Estimated by a model fitted to DFT

BaCO$_3$(001) [Pnma]/BaAu$_2$O$_4$(100) [I4$_1$/a] stack by ML-r2SCAN+rVV10 => W$_{sep}$ 0.8 J/m²
BaAg$_5$(10$\bar{1}$0) [P6/mmm]/Cu$_2$CdSiTe$_4$(110) [I$\bar{4}$2m] stack by ML-r2SCAN+rVV10 (remark: this method failed a lab check: work of separation) => W$_{sep}$ 1.2 J/m²
Ni(110) [Fm$\bar{3}$m]/Ag$_2$BaSnS$_4$(001) [I222] stack by ML-r2SCAN+rVV10 (remark: this method failed a lab check: work of separation) => W$_{sep}$ 2.4 J/m²
ScTe(10$\bar{1}$3) [P6$_3$/mmc]/La$_2$O$_3$(0001) [P$\bar{3}$m1] stack by ML-r2SCAN+rVV10 (remark: this method failed a lab check: work of separation) => W$_{sep}$ 1.4 J/m²
SiO$_2$(10$\bar{1}$0) [P3$_2$21]/InOF(101) [Fddd] stack by ML-r2SCAN+rVV10 => W$_{sep}$ 2.4 J/m²
TaO$_2$(100) [P4$_2$/mnm]/CaCl$_2$(110) [Pnnm] stack by ML-r2SCAN+rVV10 (remark: this method failed a lab check: work of separation) => W$_{sep}$ 0.8 J/m²
YB$_2$(11$\bar{2}$0) [P6/mmm]/YbSi$_2$(11$\bar{2}$1) [P6/mmm] stack by ML-r2SCAN+rVV10 => W$_{sep}$ 2.8 J/m²
SrNbO$_3$(010) [Pnma]/WN(10$\bar{1}$0) [P$\bar{6}$m2] stack by ML-r2SCAN+rVV10 => W$_{sep}$ 2.8 J/m²
Pnma Pt2Ge3(001) on I4/mcm Zr2Si(101) by ML-r2SCAN+rVV10 => W$_{sep}$ 3.1 J/m²
Na(110) [Im$\bar{3}$m]/La(0001) [P6$_3$/mmc] stack by ML-r2SCAN+rVV10 => W$_{sep}$ 0.9 J/m²
Pnnm Pd2B(101) on Fm-3m Al(111) by ML-r2SCAN+rVV10 => W$_{sep}$ 2.8 J/m²
Ni$_2$Ge(100) [Pnma]/Ti(10$\bar{1}$0) [P6$_3$/mmc] stack by ML-r2SCAN+rVV10 => W$_{sep}$ 4.1 J/m²
Bi$_3$Se$_4$(0001) [R$\bar{3}$m]/Cu$_2$SnTe$_3$(101) [Imm2] stack by ML-r2SCAN+rVV10 => W$_{sep}$ 0.5 J/m²
NbC(100) [Fm$\bar{3}$m]/VP(10$\bar{1}$0) [P6$_3$/mmc] stack by ML-r2SCAN+rVV10 => W$_{sep}$ 1.3 J/m²
Na$_2$O(110) (antifluorite type)/AgMg(110) interface by ML-r2SCAN+rVV10 (remark: this method failed a lab check: a work of adhesion's change between two substrates) => W$_{sep}$ 1.1 J/m²
Hf$_2$Si(101) [I4/mcm]/BiSe$_2$(10$\bar{1}$) [C2/m] stack by ML-r2SCAN+rVV10 (remark: this method failed a lab check: work of separation) => W$_{sep}$ 2.9 J/m²